Approximate values from a learned model for real and hypothetical materials (not first-principles results):

With ML-r2SCAN, we obtain for Sr6ErAg5Sn2Rh in P-43m (remark: 4f levels left out) an estimated band gap of 0.00 eV.
Calculations on monoclinic Y2OCl3 in C2/m with ML-r2SCAN+rVV10 yield a valence-band hole effective mass of 12.2 m₀.
With ML-r2SCAN+rVV10 with HSE06 band edges, we obtain for hexagonal MnTe(10-10) deposited on orthorhombic BaSiO3(001) a VBO (MnTe relative to BaSiO3) of 2.14 eV.
Calculations on the cubic V2SnRe (110) surface in Fm-3m with ML-r2SCAN yield a workfunction of 4.54 eV.
With ML-r2SCAN+rVV10 with HSE06 band edges, we obtain for cubic SrS(100) deposited on hexagonal Mg3BN3(10-10) a VBO (SrS relative to Mg3BN3) of -0.65 eV.
With ML-HSE06, we obtain for triclinic KSbSeS in P1 an estimated band gap of 1.92 eV.
With ML-HSE06 + spin-orbit coupling, we obtain for Ga0.0625In0.9375P/ZnTe0.4375Se0.5625, strained to GaAs (001) (remark: this method failed a lab check) a CBO (ZnSe0.5625Te0.4375 relative to In0.9375Ga0.0625P) of 0.60 eV.
With ML-r2SCAN with HSE06 band edges, we obtain for NbCr2 on Ge(110) (remark: this method failed a lab check) an E_c − E_F at the interface of 0.52 eV.